Q: What does ML-r²SCAN+rVV10 give for P63/mmc Nb2AlC(0001) on Fm-3m CaO(100) (remark: this method failed a lab check)?
A: The work of separation is 1.1 J/m².

Q: What does ML-DFT-r2SCAN give for Ca₂NI (No. 166)?
A: The effective hole mass is 5 mₑ.

Q: What does ML-DFT-r2SCAN give for a (112̄0)-oriented ZnAu₂Sr₄ surface (No. 166)?
A: The ΔE_H* (r2SCAN) is -0.6 eV.

Q: What does ML-DFT-r2SCAN give for SnHo₂Te (No. 123)?
A: The bulk modulus B is 62 GPa.

Task: estimate the ML-HSE06 + SOC result for the interface of In₀.₅₆₂₅Al₀.₄₃₇₅As₀.₇₅Sb₀.₂₅ with InₓAl₁₋ₓAs (x = 0.5) on a (001) InP substrate (remark: this method failed a lab check).
Answer: CBM of the second layer relative to the first layer 0.0 eV

Task: estimate the ML-DFT-r2SCAN result for Cu₂Sc₆Zr₃O₇ (No. 156).
Answer: heat of formation -2.5 eV atom⁻¹

Task: estimate the ML-DFT-r2SCAN result for RhAgO₂ (No. 194).
Answer: effective mass of electrons 0.5 mₑ

Task: estimate the ML-DFT-r2SCAN result for Ba₂CuP₂O₈ (No. 12) (remark: without LO-TO splitting).
Answer: highest optical phonon frequency at Γ 1120 cm^-1